Surrogate-model predictions

formula & functional & remark & work of separation [J/m²] \\
\hline
Ti$_5$Te$_4$(110)/MgH$_2$(100) interface & ML-predicted r2SCAN+rVV10 & this method failed a lab check: work of separation & 0.51 \\
Hf(10$\bar{1}$0)/SiC(110) (F$\bar{4}$3m) interface & ML-predicted r2SCAN+rVV10 & this method failed a lab check: work of separation & 4.51 \\
Au(111)/Sr$_2$ZnN$_2$(110) interface & ML-predicted r2SCAN+rVV10 & this method failed a lab check: work of separation & 1.35 \\
Ni$_3$N(0001)/ScGe$_2$(021) interface & ML-predicted r2SCAN+rVV10 & - & 3.57 \\
RbAlF$_4$(001)/Sc$_4$C$_3$(100) interface & ML-predicted r2SCAN+rVV10 & - & 0.74 \\
Ru(10$\bar{1}$0)/B$_6$O(10$\bar{1}$1) interface & ML-predicted r2SCAN+rVV10 & this method failed a lab check: work of separation & 3.94 \\
fcc Co(100)/HfN(100) interface & ML-predicted r2SCAN+rVV10 & - & 3.02 \\
Ca(001)/NiSi$_2$(110) stack & ML-predicted r2SCAN+rVV10 & this method has passed no lab check, and failed one on pairs that react & 2.19 \\
Ni$_2$In$_3$(10$\bar{1}$0)/ZnO(10$\bar{1}$0) interface & ML-predicted r2SCAN+rVV10 & this method failed a lab check: work of separation & 1.56 \\
Ir(111)/BeAl$_2$O$_4$(100) stack & ML-predicted r2SCAN+rVV10 & this method failed a lab check: a work of adhesion's change between two substrates & 1.54 \\
Ca(001) on NaTaO3(120) (orthorhombic perovskite structure) & ML-predicted r2SCAN+rVV10 & this method failed a lab check: a work of adhesion's change between two substrates & 1.29 \\
RuAs$_2$(010)/K$_3$Sb(10$\bar{1}$0) interface & ML-predicted r2SCAN+rVV10 & - & 0.66 \\
YSe(100)/V$_3$Si(100) interface & ML-predicted r2SCAN+rVV10 & - & 1.94 \\
ZnAl$_2$Se$_4$(001)/Ca$_3$WO$_6$(001) interface & ML-predicted r2SCAN+rVV10 & - & 1.56 \\
Ti$_2$GaN(0001)/HfO$_2$(010) (Pbca) interface & ML-predicted r2SCAN+rVV10 & this method failed a lab check: work of separation & 3.31 \\
P-3m1 CaMg2N2(10-11) on Ibam Ba2ZnSb2(010) & ML-predicted r2SCAN+rVV10 & - & 0.51 \\
NbGa$_3$(101)/RuO$_2$(101) interface & ML-predicted r2SCAN+rVV10 & - & 2.85 \\
CaI$_2$(0001)/CuBr(110) interface & ML-predicted r2SCAN+rVV10 & - & 0.17 \\
Pb(001) on Ti-ended Ti2SnC(0001) (211 MAX structure) & ML-predicted r2SCAN+rVV10 & this method has passed no lab check, and failed one on pairs that react & 2.52 \\
IrO$_2$(100)/Pt$_5$Se$_4$(001) interface & ML-predicted r2SCAN+rVV10 & - & 1.46 \\
Pnma CaTiO3(100) on Fm-3m LaN(100) & ML-predicted r2SCAN+rVV10 & - & 1.01 \\
LaCu$_2$(10$\bar{1}$1)/Nb$_2$Se$_9$(010) interface & ML-predicted r2SCAN+rVV10 & this method failed a lab check: work of separation & 2.03 \\
ZnSe(110)/Na$_2$S(111) interface & ML-predicted r2SCAN+rVV10 & - & 0.29 \\
I41/amd CaCrO4(101) on Fdd2 Ba3P4(010) & ML-predicted r2SCAN+rVV10 & - & 0.98 \\